The numbers that follow are not calculations or measurements: all are machine-learned estimates of what the specified method would give. Some random noise has been added.

Within ML-estimated hybrid DFT (HSE06), the pair binding energy (positive = bound) for neutral pair from neutral constituents for Ga on Si's site next to La on Si's site in zinc-blende SiGe (F-43m, an ordered alloy) comes to 0.7 eV.
Estimated association energy for neutral pair from neutral constituents (positive = bound) for the complex formed by a substitutional In impurity at the Ge site and a substitutional Ag impurity at the Si site in zinc-blende Si0.5Ge0.5 (ordered alloy structure) (ML-estimated hybrid DFT (HSE06)): 0.44 eV.
Going by ML-estimated hybrid DFT (HSE06), the Eb (positive if bound) for neutral pair from neutral constituents for a defect pair of a Cr substitutional and a N substitutional in diamond-cubic Ge should be about 2.02 eV.
[ML-estimated hybrid DFT (HSE06)] The attachment energy (one extra neutral interstitial joining a neutral cluster, positive if bound) for a cluster of one In substituted next to a vacancy in Si after capturing one Na atom in an interstitial position is 1.94 eV.
Result for the defect in diamond cubic Si made by adding interstitial N to the vacancy-dopant cluster Al2V (remark: all defects neutral), ML-estimated hybrid DFT (HSE06) level, interstitial-to-cluster binding energy: 5.0 eV.
Modelling a vacancy decorated with one S and three Se on adjacent substitutional sites in diamond cubic Si (remark: all defects neutral) with ML-estimated hybrid DFT (HSE06), one finds that the cumulative binding energy is about 10.92 eV.
For one Au atom in an interstitial position attached to the dopant-decorated vacancy Zn2V in diamond-cubic germanium (Fd-3m, no. 227), the trapping energy (energy released when the neutral cluster binds one more neutral interstitial) expected from ML-estimated hybrid DFT (HSE06) is 4.03 eV.
ML-estimated hybrid DFT (HSE06) complex binding energy (positive means attraction) for neutral pair from neutral constituents for the Oᵢ–O_Si pair in zinc-blende SiGe (#216, chemically ordered alloy): 1.99 eV.
Going by ML-estimated hybrid DFT (HSE06), the incremental interstitial binding energy for the Fe interstitial held at a complex of one vacancy and two B on adjoining lattice sites in α-Ge (remark: all defects neutral) should be 4.27 eV.
The ML-estimated hybrid DFT (HSE06) functional places the interstitial trapping energy for Si containing an extra Ti atom between lattice sites attached to a vacancy decorated with two In on adjacent substitutional sites (remark: all defects neutral) at about 1.30 eV.
As for the complex formed by a strontium dopant on a silicon site and a sodium dopant on a germanium site in zinc blende SiGe (alloy in an ordered configuration), the association energy (energy released on pairing) for neutral defects with ML-estimated hybrid DFT (HSE06) comes out at 3.2 eV.
